Machine-learning estimates, not calculations

Pna21 MgGeN2(100) on P21/m TiS3(001)
functional: surrogate r²SCAN+rVV10
work of separation: 0.58 J/m²

Im-3m Li(110) on Cmce FeSi2(110)
functional: surrogate r²SCAN+rVV10
remark: this method failed a lab check: work of separation
work of separation: 2.32 J/m²

tetragonal tungsten disilicide (101) on an α-Ga (111) substrate
functional: surrogate r²SCAN+rVV10
work of separation: 2.28 J/m²

P63/mmc Os(0001) on R-3m Ti5Al2C3(0001)
functional: surrogate r²SCAN+rVV10
work of separation: 5.7 J/m²

Fm-3m KI(110) on Pnma LaYO3(001)
functional: surrogate r²SCAN+rVV10
work of separation: 0.46 J/m²

tetragonal titanium trialuminide (101) on a cubic PdCu₃ (100) substrate
functional: surrogate r²SCAN+rVV10
work of separation: 3.65 J/m²

hexagonal tungsten carbide (112̄0) on a monoclinic Hf₂Te (001) substrate
functional: surrogate r²SCAN+rVV10
work of separation: 2.37 J/m²

orthorhombic Cu₂SnTe₃ (010) on a β-NaN₃ (011̄2) substrate
functional: surrogate r²SCAN+rVV10
remark: this method failed a lab check: work of separation
work of separation: 0.2 J/m²

rhombohedral antimony (0001) on a cubic LaCd (100) substrate
functional: surrogate r²SCAN+rVV10
work of separation: 1.99 J/m²

cubic FeNi₃ (111) on a rhombohedral cesium oxide (0001) substrate
functional: surrogate r²SCAN+rVV10
remark: this method failed a lab check: work of separation
work of separation: 0.67 J/m²

fcc aluminum (110) on a rhombohedral RbLuSe₂ (112̄0) substrate
functional: surrogate r²SCAN+rVV10
remark: this method failed a lab check: work of separation
work of separation: 0.64 J/m²

cubic ZrRh₃ (100) on a tetragonal titanium aluminide (001) substrate
functional: surrogate r²SCAN+rVV10
work of separation: 6.76 J/m²

bcc niobium (110) on a cubic zinc ferrite (100) substrate
functional: surrogate r²SCAN+rVV10
remark: this method failed a lab check: work of separation
work of separation: 3.57 J/m²

trigonal tin diselenide (0001) on a hexagonal perovskite Ba₅Nb₄O₁₅ (0001) substrate
functional: surrogate r²SCAN+rVV10
work of separation: 0.36 J/m²

CaCu5-type YCo₅ (101̄0) on an orthorhombic Ge₂ON₂ (100) substrate
functional: surrogate r²SCAN+rVV10
remark: this method failed a lab check: work of separation
work of separation: 3.47 J/m²

I4/mcm Hf2Si(001) on Cmcm CrB(010)
functional: surrogate r²SCAN+rVV10
work of separation: 5.85 J/m²

β-Mn-type Mo₃Al₂C (100) on a CsCl-type LiTl (100) substrate
functional: surrogate r²SCAN+rVV10
work of separation: 2.29 J/m²

rutile ruthenium dioxide (101) on a cubic iron (100) substrate
functional: surrogate r²SCAN+rVV10
work of separation: 3.65 J/m²

orthorhombic potassium peroxide (110) on a rhombohedral RbErS₂ (101̄1) substrate
functional: surrogate r²SCAN+rVV10
work of separation: 0.62 J/m²

cubic YNiBi (110) on a cubic gallium antimonide (110) substrate
functional: surrogate r²SCAN+rVV10
work of separation: 1.84 J/m²

tetragonal cesium azide (112) on a rhombohedral LiRhO₂ (101̄4) substrate
functional: surrogate r²SCAN+rVV10
work of separation: 1.19 J/m²

tetragonal CoPt (001) on a trigonal Ho₂O₂Se (0001) substrate
functional: surrogate r²SCAN+rVV10
remark: this method failed a lab check: work of separation
work of separation: 1.93 J/m²

P42/mnm CoGa3(111) on P63/mmc Cd(0001)
functional: surrogate r²SCAN+rVV10
work of separation: 1.37 J/m²

orthorhombic ScAlN₂ (110) [wurtzite (10-10)] on an orthorhombic Ca₃SiO (100) substrate
functional: surrogate r²SCAN+rVV10
work of separation: 1.68 J/m²